Surrogate-model predictions

Vacancy-assisted diffusion of substitutional S on O sites in tetragonal ZrO2 (P42/nmc, tetragonal) (q=0) was studied in estimated r2SCAN, where its migration barrier equals 2.58 eV.